Estimates, from a fitted model

For each compound: ML-estimated formation enthalpy per atom [eV per atom]; ML-estimated volume per atom [Å³ per atom]
Pu3Sn | -0.54 25.7
protactinium(V) fluoride | -3.9 15.37
intermetallic ThNi3 | -0.40 15.46
neptunium iodide (NpI2) | -1.3 37.2
PoS2 | -0.05 25.9
Th0.95U0.05S2 (Fm-3m) | -2.3 22.7
rubidium cesium plutonium chloride (RbCs2PuCl6) | -2.4 36.9
ThPt2 | -1.2 20.3
neptunium sulfide (Np2S5) | -1.5 20.9
intermetallic AmNi3 | -0.28 14.64
U2GeH4O10 | -2.2 12.77
uranium silicide (U2Si) | -0.29 19.80
plutonium ditelluride | -1.2 28.8
ThSiI4Br4 | -1.1 39.1
neptunium cobalt palladium oxide (NpCoPd2O6) | -1.7 11.90
CThF5 | -3.3 14.73
Pa2O5 | -3.9 13.61
potassium neodymium uranium oxide (K8Nd6U2O19) | -3.0 17.44
strontium plutonate | -3.4 15.48
Th5Ge3 | -0.77 26.9
tetragonal thorium oxide (ThO4) (P4/mbm) | -2.6 13.52
intermetallic ThUCo3Ir | -0.41 16.17
K3PoI3Cl8 | -1.2 33.8
protactinium(IV) fluoride | -4.0 14.21